A fitted model's guesses (not calculations).

Q: What does ML-r²SCAN with HSE06 band edges give for an iron-on-gallium substitution in strontium gallium niobium oxide (Sr2GaNbO6) (I4/m) (remark: further charges may be stable)?
A: The E(+1/0) - E_VBM is 1.4 eV.

Q: What does ML-r²SCAN+rVV10 with HSE06 band edges give for Sn on Zn's site in Na2ZnSnTe4 (I-4) (remark: further charges may be stable)?
A: The E(+1/0) - E_VBM is 0.8 eV.

Task: estimate the ML-HSE06 result for an indium interstitial in silver indium oxide (R-3m) (remark: further charges may be stable).
Answer: E(+1/0) - E_VBM 1.5 eV

Task: estimate the ML-r²SCAN with HSE06 band edges result for a nitrogen-on-oxygen substitution in yttrium gadolinium oxide (YGdO4) (C2/m) (remark: further charges may be stable).
Answer: E(+1/0) - E_VBM 2.0 eV

Q: What does ML-HSE06 give for antisite phosphorus on the indium sublattice in indium gallium phosphide (In3GaP4) (P-43m) (remark: further charges may be stable)?
A: The E(+1/0) - E_VBM is 1.2 eV.

Task: estimate the ML-HSE06 result for P vacancy in InGa3P4 (P-43m) (remark: further charges may be stable).
Answer: E(+1/0) - E_VBM 1.2 eV

Q: What does ML-r²SCAN with HSE06 band edges give for an oxygen vacancy in magnesium metastannate (R-3) (remark: further charges may be stable)?
A: The E(+1/0) - E_VBM is 2.7 eV.

Task: estimate the ML-HSE06 result for a titanium-on-sodium substitution in sodium cobalt sulfide (Na2CoS2) (Ibam) (remark: further charges may be stable).
Answer: E(+1/0) - E_VBM 2.0 eV

Task: estimate the ML-HSE06 result for interstitial H in AgVO3 (Cm) (remark: further charges may be stable).
Answer: E(+1/0) - E_VBM 1.4 eV

Task: estimate the ML-HSE06 result for a silicon-on-aluminum substitution in AlZn2O2N (Cmc21) (remark: further charges may be stable).
Answer: E(+1/0) - E_VBM 3.3 eV

Task: estimate the ML-r²SCAN with HSE06 band edges result for a cesium interstitial in cesium zirconium fluoride (Cs3ZrF7) (Cm) (remark: further charges may be stable).
Answer: E(+1/0) - E_VBM 7.2 eV

Task: estimate the ML-r²SCAN with HSE06 band edges result for antisite yttrium on the nitrogen sublattice in zinc-blende yttrium nitride (remark: further charges may be stable).
Answer: E(+1/0) - E_VBM 2.4 eV

Q: What does ML-HSE06 give for Mn on Sb's site in NbRuSb (F-43m) (remark: further charges may be stable)?
A: The E(+1/0) - E_VBM is 0.0 eV.

Task: estimate the ML-HSE06 result for an oxygen vacancy in TiAl48Ge11O96 (C2/m) (remark: further charges may be stable).
Answer: E(+1/0) - E_VBM 3.4 eV

Task: estimate the ML-r²SCAN+rVV10 with HSE06 band edges result for a gadolinium-on-sodium substitution in sodium gold antimonide (Na2AuSb) (Cmcm) (remark: further charges may be stable; 4f levels left out).
Answer: E(+1/0) - E_VBM 0.7 eV

Task: estimate the ML-r²SCAN with HSE06 band edges result for a barium-on-silver substitution in silver vanadium oxide (C2/m) (remark: further charges may be stable).
Answer: E(+1/0) - E_VBM 1.9 eV